BaSrSiS4 (space group P63)
functional: ML-r²SCAN
electron band mass: 1.06 m₀

Ni4CuNbAu2 (space group P4/mmm)
functional: ML-HSE06
estimated electronic band gap: 0.00 eV

Ac₂GeN₄ (space group Fddd, #70)
functional: ML-r²SCAN
electron band mass: 0.49 m₀

MoNi₄–AlN(0001̄) interface
functional: ML-r²SCAN
interface energy E_int: 2.64 J m-2

LaCuZnSi₂ (space group R3̄m, #166)
functional: ML-r²SCAN
incompressibility: 98 GPa

single-layer HfS₂ in contact with Cd(101̄0)
functional: ML-r2SCAN+rVV10
unrelaxed work of separation W_sep: 0.45 J m-2

ScGa₁₅N₁₆ (space group I4̄3m, #217)
functional: ML-HSE06
heat of formation: -0.59 eV/atom

4H-SiC covered by amorphous Ca₀.₉Y₀.₁O₁.₀₅
functional: ML-r2SCAN with hybrid band edges
remark: a learned potential made the glass; this method failed a lab check
conduction-edge offset (Ca₀.₉Y₀.₁O₁.₀₅ minus 4H-SiC): -0.62 eV

interface of La₀.₅Bi₀.₅InO₃ with Ba₀.₅Ca₀.₅SnO₃, strained to LaGa₀.₂₅Sc₀.₇₅O₃ (001)
functional: an ML model of a dielectric-dependent hybrid+SOC
remark: this method failed a lab check
ΔEc (Ba₀.₅Ca₀.₅SnO₃ relative to La₀.₅Bi₀.₅InO₃): -1.43 eV

KLiSnSe₂ (space group C2/m, #12), Ba dopant on a K site
functional: ML-HSE06
remark: further charges may be stable
(0/+) thermodynamic transition level above the valence band edge: 1.77 eV

In₁₅AlN₁₆ (space group I4̄3m, #217)
functional: ML-r²SCAN
heat of formation: -0.17 eV/atom

In0.5625Ga0.4375Sb/In0.125Ga0.875Sb on GaSb(001)
functional: ML-HSE06+SOC
remark: this method failed a lab check
ΔEv (In₀.₅₆₂₅Ga₀.₄₃₇₅Sb relative to In₀.₁₂₅Ga₀.₈₇₅Sb): 0.14 eV

ScH₂–GaSb(001) interface
functional: ML-r²SCAN
interface energy E_int: 0.51 J m-2

Y₄AlSbS₉ (space group Aea2, #41), neutral Sb vacancy, under antimony-rich conditions
functional: ML-r²SCAN
E_f: 2.73 eV

TlIr₃O₆(SO₃)₂ (space group P6₃, #173)
functional: ML-r²SCAN
hole effective mass: 4.0 m₀

LiSrBi (space group Pnma, #62), calculated at 300 K
functional: ML-r2SCAN+rVV10
κL (isotopically pure): 2.70 W/m·K